Estimated by a model fitted to DFT

Crystal	Space group	Case	Functional	Remark	Result
c-silicon	-	Mn interstitial paired with a S substitutional	estimated HSE06 hybrid DFT	shallow levels aren't counted	transition level ε(0/+) measured from the VBM 1.03 eV
4H-silicon carbide	-	Ni interstitial paired with a Be interstitial	estimated HSE06 hybrid DFT	shallow levels aren't counted	transition level ε(−/0) measured from the VBM 2.98 eV
monoclinic hafnium oxide	P2₁/c, no. 14	Lu dopant on a Hf site paired with a Li dopant on a Hf site	surrogate HSE06 hybrid DFT	-	Eb for Fermi energy at mid-gap (positive = bound) -0.5 eV
cubic MgO (magnesium oxide)	Fm3̄m, no. 225	Sb–vacancy pair moving on the Mg sublattice, rock-salt, q = -1	ML-HSE06 hybrid DFT	-	migration barrier 2.51 eV
cubic ZnSe (zinc selenide)	F4̄3m, no. 216	diffusion of interstitial Mo, zinc-blende, q = +4	surrogate HSE06 hybrid DFT	-	migration barrier 1.62 eV
monoclinic ZrO2	P21/c	Ca on Zr's site next to interstitial Mn	surrogate HSE06 hybrid DFT	shallow levels aren't counted	transition level ε(+/2+) measured from the VBM 1.77 eV
rhombohedral LaAlO3	R-3c	Re on Al's site next to interstitial Na	ML-HSE06 hybrid DFT	shallow levels aren't counted	transition level ε(3+/4+) measured from the VBM 2.1 eV
anatase TiO2	I41/amd	As on Ti's site next to Fe on Ti's site	ML-estimated HSE06 hybrid DFT	-	Eb for As_{Ti}[+] + Fe_{Ti}[+] ⇌ (As_{Ti}–Fe_{Ti})[2+] (positive = bound) 0.09 eV